> what's the room-temperature ML-estimated shear modulus of Cd2H2CO5?
26 GPa
> what's the room-temperature ML-estimated stiffness coefficient C44 of K2SnI6?
8.9 GPa
> what's the room-temperature ML-estimated total thermal conductivity of cubic Ti2NaFeO6 [Pm-3m]?
1.79 W/mK
> what's the room-temperature ML-estimated volume per atom of Ce5Si5Br2 (space group P4/ncc)?
25 Å³
> what's the room-temperature ML-estimated bulk modulus of CsAsHO3F?
13.5 GPa